README: all listed values are machine-learned estimates of what the stated method would give and should not be cited as calculations or measurements. Some random noise has been added.

The estimated r2SCAN data give the relaxed adhesion energy (work per area to split the interface, minimized over which surface keeps the impurity) for Cd(0001) bonded to Al-ended aluminium diboride-type AlB2(0001) with S at 0.57 monolayer coverage in between (remark: not checked against measurements) as about 0.1 J/m².
Applied to the K/Si(111) heterointerface hosting one O atom in an interstitial position (remark: an idealized interface), estimated r2SCAN gives the dopant segregation energy (positive if the dopant prefers the semiconductor interior to every interface site) as -0.9 eV.
Method: estimated r2SCAN+rVV10; property: work of separation (relaxed separated slabs minus the joined interface, per unit area, with the impurity on its preferred side); structure: the interface between Mo(110) and Ti-ended PbTiO3(100) (tetragonal perovskite structure) containing a sheet density of 4.6e14 C atoms per cm² (remark: this method failed a lab check: a work of adhesion's change between two substrates); value: about 1.05 J/m2.
The table lists the estimated r2SCAN bulk-to-interface transfer energy (dopant energy at the best interface site minus that in the semiconductor) for one Te atom in place of a host Si atom sitting between the Rh2Sn film and the Si(111) surface (remark: an idealized interface) as -1.55 eV.
Checked the estimated r2SCAN+rVV10 film-substrate work of separation (including relaxation, with the impurity remaining on the surface where it is more stable) for an interface holding 8.9 atoms/nm² of N between Nb(110) and matlockite-type LaOCl(001) (remark: this method failed a lab check: a work of adhesion's change between two substrates) and got 0.79 J/m2.
